Estimates, from a fitted model

Columns: ML-estimated hardness [GPa]; ML-estimated formation energy [eV/at.]; ML-estimated thermal conductivity [W/(m K)]; ML-estimated Debye temperature θ_D [K]
Ta0.8Mn2.2 8.8 -0.14 8.8 378
Ta0.97V0.03C 24.5 -0.73 42.9 598
EuVCuS3 2.73 -1.39 1.57 282